Properties predicted by machine learning for possibly hypothetical materials (not simulated directly):

At the ML-r2SCAN+rVV10 with HSE06 band edges level, aluminum on the silver site in AgHg2AlSe4 (I-4) (in the growth that favours it most) (remark: further charges may be stable) shows a defect formation energy at mid-gap of -0.1 eV.
At the ML-r2SCAN with HSE06 band edges level, a germanium atom occupying a phosphorus lattice site in HgPbP14 (Pnma) (in the growth that favours it most) (remark: further charges may be stable) shows a defect formation energy at mid-gap of 0.6 eV.
According to ML-r2SCAN with HSE06 band edges, a vanadium atom occupying a scandium lattice site in BiScO3 (C2/c) (in the growth that favours it most) (remark: further charges may be stable) has a defect formation energy at mid-gap of 0.4 eV.
At the ML model of the study of a defect (r2SCAN+rVV10, against HSE06's band edges, with one trapped carrier's self-interaction removed) level, a bromine atom occupying a tellurium lattice site in MgBe2Te2Se (P3m1) (remark: further charges may be stable) shows a defect formation energy E_f (E_F at midgap, most favorable chemical potentials) of 0.6 eV.
According to an ML model of the study of a defect (r2SCAN+rVV10, against HSE06's band edges), scandium in an interstitial position in Pb2Se5 (P1) (remark: further charges may be stable) has a defect formation energy E_f (E_F at midgap, most favorable chemical potentials) of 1.6 eV.
At the ML-r2SCAN with HSE06 band edges level, a calcium atom occupying a gallium lattice site in GaAl3P4 (P-43m) (in the growth that favours it most) (remark: further charges may be stable) shows a defect formation energy at mid-gap of 2.3 eV.
At the ML-r2SCAN+rVV10 with HSE06 band edges level, a carbon atom occupying a nitrogen lattice site in Ga7BN8 (Cm) (in the growth that favours it most) (remark: further charges may be stable) shows a defect formation energy at mid-gap of 1.5 eV.
According to ML-r2SCAN with HSE06 band edges, hydrogen in an interstitial position in Ra2MgB6O12 (R-3) (in the growth that favours it most) (remark: further charges may be stable) has a defect formation energy at mid-gap of 1.6 eV.
At the ML-r2SCAN with HSE06 band edges level, Zn on Mo's site in MgMoO4 (C2/c) (in the growth that favours it most) (remark: further charges may be stable) shows a defect formation energy at mid-gap of 5.3 eV.
According to an ML model of the study of a defect (r2SCAN, against HSE06's band edges), a palladium atom occupying a gallium lattice site in YGG (Y3Ga5O12) (remark: further charges may be stable) has a defect formation energy E_f (E_F at midgap, most favorable chemical potentials) of 0.9 eV.
According to ML-r2SCAN with HSE06 band edges, Zn on Si's site in Si (Fd-3m) (in the growth that favours it most) (remark: further charges may be stable) has a defect formation energy at mid-gap of 1.8 eV.
According to ML-r2SCAN+rVV10 with HSE06 band edges, Ga on Sn's site in MgCdSn2As4 (I-4) (in the growth that favours it most) (remark: further charges may be stable) has a defect formation energy at mid-gap of 0.6 eV.